| crystal | functional | Gibbs free energy of grain boundary segregation [eV] |
|---|---|---|
| Ag alloyed with Sr (T = 500 K) | ML-DFT-r2SCAN | -0.94 |
| Pt alloyed with Cr (T = 550 K) | ML-DFT-r2SCAN | 0.07 |
| Mo alloyed with As (T = 800 K) | ML-DFT-r2SCAN | -1.19 |
| Pt alloyed with Re (T = 550 K) | ML-DFT-r2SCAN | -0.01 |
| Pd alloyed with Ta (T = 450 K) | ML-DFT-r2SCAN | -0.07 |
| Cu alloyed with Br (T = 550 K) | ML-DFT-r2SCAN | -1.14 |
| In in Ru at 700 K | ML-DFT-r2SCAN | -0.73 |
| Pd alloyed with In (T = 500 K) | ML-DFT-r2SCAN | -0.12 |
| Au alloyed with Nb (T = 900 K) | ML-DFT-r2SCAN | -0.18 |
| Na in Pd at 900 K | ML-DFT-r2SCAN | -0.20 |
| Ag alloyed with Li (T = 850 K) | ML-DFT-r2SCAN | -0.08 |
| Pd alloyed with Au (T = 550 K) | ML-DFT-r2SCAN | -0.16 |